Estimates, from a fitted model

Columns: ML-estimated static dielectric constant; ML-estimated bandgap [eV]; ML-estimated thermal conductivity [W m⁻¹ K⁻¹]; ML-estimated melting temperature [K]; ML-estimated volume per atom [Å^3]
Cu₁.₈Ni₁.₂TeO₆ 11 2.2 4.07 1395 10.6
K₂.₉Cs₀.₁Ta₂SbO₉ 38 3.8 2.54 1682 14.2
KZn₂BF₂O₃ 5.9 6.0 2.68 1128 14.7
La₂MnCoSe₆ 22 0.59 0.92 1372 23
Na₂PdCl₆ 6.6 1.8 1.30 602 24
Ba₃CoS₉Ta₂ 24 1.2 0.70 1598 23
As₃RhS₆ 18 1.4 2.68 757 21
Al₀.₄Sc₀.₆N 30 2.7 9.0 2356 10.5
SOCl₂ 4.0 4.4 1.36 196 25
triclinic K₂W₂S₇ [P1̄] 11 2.0 1.40 886 26
Cr₂PtPbSe₆ 21 0.59 1.66 1206 22
CoSr(WS4)2 12 1.5 2.15 1162 22
Ba₅Tl₂Ge₂S₂O₁₆ 12 4.1 1.10 1387 16.9
YScC2O7 9 5.7 3.88 1534 11.6
H₄HfO₄ 14 5.6 2.29 832 8.2
Y₀.₉PBi₀.₁O₄ 10 6.0 3.81 1711 12.6
MnO₉Sr₃Ta₂ 31 3.0 2.10 2119 13.2
DyTiPO₆ 16 3.6 3.21 1734 11.9
NaCrAgO4 8 1.9 1.24 864 14.2
CaGaSiO₄(OH) 10 6.2 3.32 1501 10.3
MnBe₂N₂O₆ 5.6 3.2 2.57 849 11.0
Dy₂Cu₂O₅ 12 2.2 3.30 1975 13.2
tetragonal KSb₀.₃₉Nb₀.₆₁O₃ [P4mm] 47 3.4 2.78 1598 14.1
La₄Cd₃SeO₁₂ 19 3.4 1.96 1790 14.5
Na3Hf3ZrI3O17 15 4.0 1.27 1459 14.1
V2Ni4O9 8 2.3 6.1 1687 10.5
orthorhombic Rb₄GeO₃ [Pbca] 9 2.9 0.91 881 24
SrTi₀.₇Zr₀.₃O₃ 170 3.3 4.62 2279 12.4
K₆In₂HgTeSe₈ 9 2.0 0.456 983 32
BaLa₁.₈Tb₀.₂Cr₂O₇ 22 2.9 2.34 2303 13.1
SmHfO3 23 4.4 4.19 2892 13.4
K₆BaO₄ 11 3.1 1.45 1102 22